tetragonal ordered La₄Sn₀.₅Si₂.₅ (space group I-4, no. 82) by ML-r²SCAN+rVV10 → shear modulus 29.5 GPa
hexagonal Sm₆Sb₂S (space group P-62m, no. 189) by ML-DFT (r2SCAN) → shear modulus 36.9 GPa
Sr2Rh3CuGa4 (space group P-4m2) by ML-DFT (r2SCAN) → shear modulus 25.6 GPa
cubic MgHf₂Rh (space group Fm-3m, no. 225) by ML-DFT (r2SCAN) → shear modulus 40.4 GPa
cubic Y₆Mg₂₃Rh (space group Fm-3m, no. 225) by ML-DFT (r2SCAN) → shear modulus 22.6 GPa
tetragonal FeVZr₆ (space group P4/mmm, no. 123) by ML-DFT (r2SCAN) → shear modulus 38.7 GPa
monoclinic H₁₀C₁₆OF₃ (space group P2, no. 3) by ML-DFT (r2SCAN) → shear modulus 5.7 GPa
rhombohedral RaTi₂Ga₂Fe₂Po (space group R-3, no. 148) by ML-DFT (r2SCAN) → shear modulus 28.7 GPa
trigonal Ca₁₃La₁₂Pd₂ (space group P-3m1, no. 164) by ML-DFT (r2SCAN) → shear modulus 11.6 GPa
orthorhombic K₆BaSn₂SbC₂ (space group Cmmm, no. 65) by ML-DFT (r2SCAN) → shear modulus 10.3 GPa
orthorhombic YCoGe₃ (space group Cmmm, no. 65) by ML-DFT (r2SCAN) → shear modulus 63 GPa
orthorhombic La₃Ti₇PdC₇ (space group Pnma, no. 62) by ML-DFT (r2SCAN) → shear modulus 72 GPa
orthorhombic Ca₃Pt (space group Cmc2₁, no. 36) by ML-r²SCAN+rVV10 → shear modulus 14.4 GPa
rhombohedral Dy₂AlTe (space group R-3m, no. 166) by ML-r²SCAN+rVV10 → shear modulus 30.9 GPa
BaRhGeH (space group P4/nmm) by ML-DFT (r2SCAN) → shear modulus 32.3 GPa
hexagonal ordered GaTe₀.₅Se₀.₅ (space group P6₃mc, no. 186) by ML-r²SCAN+rVV10 → shear modulus 18.2 GPa